Crystal, Functional, Remark, ε(0)
a-Zr₀.₅₁Hf₀.₂₆La₀.₂₃O₁.₁₉₁N₀.₄₆₃, ML-r²SCAN, a learned potential made the glass, 25.7